Predictions of a model fitted to DFT (not first-principles results):

CrRh2Zn [Amm2] | ML-DFT-r2SCAN | interband part of Im ε(ω) at a photon energy of 0.75 eV: 54
P63/mcm Sc5Si3(0001) on Fm-3m Co2FeAl(111) | ML-r2SCAN+rVV10 | contact potential difference V_CPD: -0.81 eV
Ba4Pr3Al3Cu4 [P2221] | ML-r2SCAN+rVV10 | resistivity–mean free path product along the best axis: 36.8 ×10⁻¹⁶ Ω m²
Cu5Ge [Cm] | ML-DFT-r2SCAN | shear sound velocity: 2.20 km s⁻¹
Sr2K2Au4Al [I4/mmm] | ML-DFT-r2SCAN | E_coh: 3.06 eV/atom
TaAl3PdW2 [C2/m] | ML-DFT-r2SCAN | E: 253 GPa
Eu10Al15Sn5Ir8Rh12 [I4mm] | ML-DFT-r2SCAN | width of the hyperbolic region: 0.000 eV
Bi2SeS2 [P4/nmm] | ML-r2SCAN+rVV10 | bulk modulus (K): 40 GPa